Values estimated by a neural network for materials that may not exist (not calculations):

ML-r2SCAN+rVV10 run on monolayer HfS2 on Pb(110) finished: unrelaxed interfacial cleavage energy = 0.5 J/m2